Surrogate-model predictions

According to ML-estimated r²SCAN+rVV10, Fm-3m HoTe(100) on Pmmn Cu3Sn(021) has an ideal work of separation (W_sep) of 1.43 J/m^2.
At the ML-estimated r²SCAN+rVV10 level, P-6m2 GaSe(0001) on Fm-3m SnTe(100) shows an ideal work of separation (W_sep) of 0.27 J/m^2.
According to ML-estimated r²SCAN+rVV10, the Fm-3m TbTe (100)/Pnma TiSi (210) interface has an ideal work of separation (W_sep) of 1.18 J/m^2.
According to ML-estimated r²SCAN+rVV10, Fd-3m TiW(110) [bcc (110)] on I-42m Cu2CdGeTe4(001) (remark: this method failed a lab check: work of separation) has an ideal work of separation (W_sep) of 2.66 J/m^2.